At the ML-HSE level, the (10-14) Na3Y3TeS8 surface (space group R-3m, No. 166) (from the bulk band edges) shows an ionisation energy of 5.46 eV.